Estimates, from a fitted model

# ML-estimated direct gap [eV]
CsCaAsS4 3.08
K3Bi2Br9 3.01
BaTiN2 1.85
Ba2YInS5 2.97
Sn0.94In0.06S 1.28
AlTe2 1.61
Sn0.96In0.04S 1.26
cubic CsK2As (Fm-3m) 1.36
Cs2AgSb2I2Br7 2.46
rhombohedral Fe1.96Al0.04O3 (R-3c) 2.14
Cs3N 1.08
N2PdC2 3.84
SbPb2NO5 3.02
Rb3Bi2Cl9 3.76
Tl2CdSnSe4 1.37
Na3FeVCO7 2.85
CoTe3O 0.73
K3V2CuSe12 1.29
I41/acd Ca14MnGa0.3Bi10.7 0.61
GaO 3.84
NaLuTe2 2.83
SmLaO3 5.91
Ni(GeAs)3 0.67
SrSm2Te4 1.32
LiSrN 1.88
Cs2Cr2CuS5 1.66
Si0.026Ge0.966Al0.0008Sn0.0072 0.88
Ag0.3Na0.7RhO2 2.08
SrDyCuS0.24Se2.76 2.22
GeOs 0.57
Te6K5CuSe27 1.43
Te0.91GeO0.09 0.39